Machine-learning estimates, not calculations

- AlP(100)/MoSe2(0001): surrogate r²SCAN+rVV10 work of separation (WoS) 0.34 J/m^2
- P6/mmm TaB2(10-11) on R-3 BaSnF6(11-20): surrogate r²SCAN+rVV10 (remark: this method failed a lab check: work of separation) work of separation (WoS) 0.52 J/m^2
- P6/mmm La10Si8O3(10-10) on Pm-3m PrHg(111): surrogate r²SCAN+rVV10 work of separation (WoS) 1.74 J/m^2
- Nb3B2(110)/Sr3BiN(110): surrogate r²SCAN+rVV10 (remark: this method failed a lab check: work of separation) work of separation (WoS) 1.37 J/m^2
- WP2(021)/TbHg(100): surrogate r²SCAN+rVV10 work of separation (WoS) 3.46 J/m^2
- Re(10-11)/Pt(110): surrogate r²SCAN+rVV10 work of separation (WoS) 5.65 J/m^2
- Mg(10-10)/LaZn5(0001): surrogate r²SCAN+rVV10 work of separation (WoS) 2.27 J/m^2
- Ti2AlN(0001)/Ga2Te5(100): surrogate r²SCAN+rVV10 (remark: this method failed a lab check: work of separation) work of separation (WoS) 2.81 J/m^2
- NiSb(10-11)/Tb(0001): surrogate r²SCAN+rVV10 work of separation (WoS) 3.46 J/m^2
- TaN(10-10) (P-6m2)/CuAl2(211): surrogate r²SCAN+rVV10 work of separation (WoS) 1.81 J/m^2
- Pt(111) on Nb2C(01−11) (anti-CdI2 structure): surrogate r²SCAN+rVV10 (remark: this method has passed no lab check, and failed one on pairs that react) interfacial cleavage energy 4.58 J/m^2
- Sb(0001)/BiTi8O7(010): surrogate r²SCAN+rVV10 work of separation (WoS) 0.94 J/m^2
- Pb(100)/Pt2Ge3(100): surrogate r²SCAN+rVV10 work of separation (WoS) 1.72 J/m^2
- Ru(0001) coating on PtSi(111): surrogate r²SCAN+rVV10 (remark: this method has passed no lab check, and failed one on pairs that react) interfacial cleavage energy 3.81 J/m^2
- Ag(111) coating on CeO2(110): surrogate r²SCAN+rVV10 (remark: this method failed a lab check: a work of adhesion's change between two substrates) interfacial cleavage energy 0.85 J/m^2
- Ta2N(11-2-1)/MnPt(101): surrogate r²SCAN+rVV10 work of separation (WoS) 3.71 J/m^2